Rough figures, taken from calculations and perturbed at random.

The barrier height for holes going from Hg₀.₄₃₇₅Zn₀.₅₆₂₅S to Hg₀.₃₁₂₅Zn₀.₆₈₇₅S for the junction between HgₓZn₁₋ₓS (x = 0.4375) and HgₓZn₁₋ₓS (x = 0.3125), pseudomorphic on ZnSe(001), according to approximate HSE06+SOC, is about 0.0 eV.
We report the approximate HSE06+SOC barrier height for holes going from GaAs₀.₉₃₇₅P₀.₀₆₂₅ to In₀.₄₃₇₅Al₀.₂₅Ga₀.₃₁₂₅P for GaAs0.9375P0.0625/In0.4375Al0.25Ga0.3125P on GaAs(001) as about 0.69 eV.
Result for Hg0.25Zn0.6875Mg0.0625Te/Zn0.3125Mg0.6875Se0.375Te0.625 on CdSe0.75Te0.25(001), approximate HSE06+SOC level, barrier height for holes going from Hg₀.₂₅Zn₀.₆₈₇₅Mg₀.₀₆₂₅Te to Zn₀.₃₁₂₅Mg₀.₆₈₇₅Se₀.₃₇₅Te₀.₆₂₅: about 0.70 eV.
For In0.0625Al0.625Ga0.3125Sb/GaSb on GaSb(001), approximate HSE06+SOC gives the barrier height for holes going from In₀.₀₆₂₅Al₀.₆₂₅Ga₀.₃₁₂₅Sb to GaSb as -0.33 eV.
In the approximate HSE06+SOC description of the junction between AlAs₁₋ₓPₓ (x = 0.75) and GaAs, pseudomorphic on GaAs(001), the barrier height for holes going from AlAs₀.₂₅P₀.₇₅ to GaAs is -0.65 eV.
